ML estimates for real and hypothetical materials (not simulated directly):

formula & space group & theory & plasma frequency [eV] \\
\hline
Zr$_{6}$CS & P$\bar{3}$1c, No. 163 & ML-r2SCAN & 1.8 \\
ZnFeNi$_{9}$Pt$_{6}$Rh$_{4}$ & R3m, No. 160 & ML-r2SCAN & 4.6 \\
LaHg$_{3}$ & P6$_{3}$/mmc, No. 194 & ML-r2SCAN & 4.5 \\
SrNiCuSi & P$\bar{3}$m1, No. 164 & ML-r2SCAN & 5.0 \\